Properties predicted by machine learning for possibly hypothetical materials

[ML-r2SCAN] tetragonal Sr₁₆Ge₁₆O₄₇S (I4/mmm): valence-band hole effective mass = 1.88 m_0
[ML-r²SCAN+rVV10] monoclinic SrNi(CN)₄·5H₂O (C2/m): valence-band hole effective mass = 2.44 m_0
[ML-r2SCAN] cubic ordered NaTa₀.₅Nb₀.₅O₃ (Fd3̄m): valence-band hole effective mass = 2.23 m_0
[ML-r2SCAN] tetragonal Nb₂CeSr₂N₆ (I4/mmm): valence-band hole effective mass = 0.81 m_0
[ML-r2SCAN] Al4Zn9B2Te12O6 (C2/c): valence-band hole effective mass = 0.68 m_0
[ML-r²SCAN+rVV10] tetragonal Be₄PoTe₄S (I4̄): valence-band hole effective mass = 0.49 m_0
[ML-r2SCAN] Tl2PdF4 (C2/m): valence-band hole effective mass = 2.15 m_0
[ML-r²SCAN+rVV10] La6Sc3InTe17Au4 (P-1): valence-band hole effective mass = 0.55 m_0
[ML-r2SCAN] orthorhombic VBaCsO₄ (Pnma): valence-band hole effective mass = 5.3 m_0
[ML-r2SCAN] monoclinic Hg₉GdCs₉F₃₀ (C2/m): valence-band hole effective mass = 1.91 m_0
[ML-r²SCAN+U] Sr2MnWO6 (P21/c): valence-band hole effective mass = 5.5 m_0
[ML-r2SCAN] tetragonal Cu₇GaTi₁₅Sr₇O₄₆ (P4mm): valence-band hole effective mass = 3.06 m_0
[ML-r²SCAN+rVV10, averaged at 300 K] Li2SnTe2S (Cmc21): mean hole effective mass m_h* = 0.96 m_0
[ML-r²SCAN+rVV10] Rb2NaAs (Cmcm): valence-band hole effective mass = 3.3 m_0
[ML-r²SCAN+U] Bi2MgSnO6 (P3): valence-band hole effective mass = 3.11 m_0
[ML-r²SCAN+U] triclinic MoV₂RbO₈ (P1̄): valence-band hole effective mass = 5.7 m_0